These calculated values have been blurred a little, so none is exact

At the approximate HSE06 level, C on Al's site next to Ca on Al's site in α-Al2O3 (remark: C_Al–Ca_Al(-6) can rearrange into a lower defect; C_Al–Ca_Al(-6) has rearranged away from the named sites; the host may rearrange around C_Al–Ca_Al(-6); C_Al–Ca_Al(-6) may not be converged; the host may rearrange around C_Al(-3)) shows a complex binding energy with E_F at the conduction band's bottom of 0.78 eV.
According to approximate HSE06, an interstitial H atom with a single Li atom replacing Al as its nearest neighbour in wurtzite AlN has a fixed-charge binding energy (q = 0) of 2.38 eV.
According to approximate HSE06, N on O's site next to interstitial H in m-HfO2 has a fixed-charge binding energy (q = -2) of -0.24 eV.
According to approximate HSE06, a Te atom occupying an As site beside Sn substituting for Ga in zinc-blende GaAs (F-43m) has a binding energy (positive if they attract) (between neutral defects) of -0.46 eV.
According to approximate HSE06, the P_Ge-Si_Ge pair in diamond-cubic Ge has a binding energy (positive if they attract) (P_Ge(+1) + Si_Ge(0) → P_Ge–Si_Ge(+1)) of -0.09 eV.
At the approximate HSE06 level, B on C's site next to B on Si's site in 4H-SiC shows an equilibrium binding energy at the valence band's top of 1.62 eV.
According to approximate HSE06, a nearest-neighbor pair of the gallium vacancy and zinc in place of one gallium atom in wurtzite GaN (remark: Zn_Ga–v_Ga(0) can rearrange into a lower defect; the host may rearrange around Zn_Ga–v_Ga(0); Zn_Ga–v_Ga can rearrange into a lower defect) has a neutral-state association energy of 1.51 eV.
At the approximate HSE06 level, the Hf_Al-N_O pair in rhombohedral LaAlO3 shows a binding energy (positive if they attract) (Hf_Al(+1) + N_O(+1) → Hf_Al–N_O(+2)) of 0.27 eV.